Estimates for ideal, clean interfaces

## Hf₃Te₂(001)/BaAg₅(11-21) junction
ML-r2SCAN+rVV10 results
work per unit area to separate the interface into two free surfaces: 0.8 J/m^2

## Pm-3m TaIr3(100) on Pm-3m TiIr3(100)
ML-r2SCAN+rVV10 results
work per unit area to separate the interface into two free surfaces: 8.1 J/m^2